Machine-learning estimates, not calculations

Task: estimate the ML-estimated r²SCAN+rVV10 result for Fd-3m YRh2(110) on Pnma YAlO3(001) (remark: this method failed a lab check: work of separation).
Answer: work of separation (WoS) 1.85 J m⁻²